ML estimates for possibly hypothetical materials (not simulated directly):

crystal & space group & theory & effective mass of electrons [m_0] \\
\hline
rhombohedral Pb6IO12 & R-3 & ML-DFT-r2SCAN & 1.77 \\
monoclinic FrY(CO3)2 & C2/c & ML-DFT-r2SCAN & 1.00 \\
monoclinic NiFe2Cl6 & C2/c & ML-r2SCAN+U+rVV10 & 18.9 \\
tetragonal Ag2AlBS4 & I-4 & ML-DFT-r2SCAN & 0.270 \\
triclinic RbSr6La3Bi4O21 & P-1 & ML-r2SCAN+rVV10 & 0.67 \\
rhombohedral Rb4KCuSb2 & R-3m & ML-r2SCAN+rVV10 & 0.224 \\
orthorhombic Tl2WSe4 & Pmn21 & ML-HSE06 with spin-orbit coupling where it matters, over all directions & 1.21 \\
MgMo2O7 & P21/c & ML-DFT-r2SCAN & 8.1 \\
triclinic CaSb2F12 & P-1 & ML-r2SCAN+rVV10 & 0.88 \\
rhombohedral MnSn(AcO3)2 & R-3 & ML-r2SCAN+U & 0.41 \\
tetragonal In3Ga3As2P4 & I-42d & ML-r2SCAN+rVV10 & 0.082 \\
triclinic NbTlAgI6Cl & P-1 & ML-r2SCAN+rVV10 & 1.32 \\
trigonal SrGaSnH & P3m1 & ML-DFT-r2SCAN & 0.177 \\
monoclinic CuGa3O5 & P21/m & ML-r2SCAN+U & 0.38 \\
triclinic C22H28PbN2O10 & P-1 & ML-r2SCAN+rVV10 & 7.8 \\
Ba2(SiN2)Cl2 & C2/m & ML-r2SCAN+rVV10 & 0.67 \\
hexagonal ordered In0.5Al0.5S & P63mc & ML-DFT-r2SCAN & 0.48 \\
monoclinic K3Pa2NbN6 & C2/m & ML-DFT-r2SCAN & 1.38 \\
triclinic MoOSeCl7 & P-1 & ML-r2SCAN+U & 13.3 \\
orthorhombic Cs2Li2GeO4 & Ibam & ML-DFT-r2SCAN & 0.43 \\
Sr2ScO3Cl & Ima2 & ML-r2SCAN+rVV10 & 0.65 \\
orthorhombic Ag5AlS4 & P212121 & ML-DFT-r2SCAN & 0.219 \\
V2Cu2La2S3Br8 & P63/m & ML-r2SCAN+rVV10 & 9.5 \\
monoclinic Rb3Cr2S8H & C2/c & ML-DFT-r2SCAN & 4.6 \\
RaY4Cr3O16 & C2/m & ML-r2SCAN+rVV10, without spin-orbit coupling, over all directions & 4.5 \\
monoclinic Cs3LuV2O8 & P21/m & ML-DFT-r2SCAN & 3.7 \\
trigonal MnTlVO6 & P-31c & ML-r2SCAN+U & 1.21 \\
Rb3TiF7 & Ccc2 & ML-DFT-r2SCAN & 41 \\
monoclinic Na2Cr2SiSe6 & C2/m & ML-DFT-r2SCAN & 1.90 \\
Ba3Y3Sc3Ge6O25 & Cc & ML-DFT-r2SCAN & 3.8 \\
monoclinic MnIn2U2Se6 & C2/m & ML-r2SCAN+rVV10 & 4.5 \\
BaZn2CuSbTe3S2 & Cc & ML-r2SCAN+rVV10 & 0.47 \\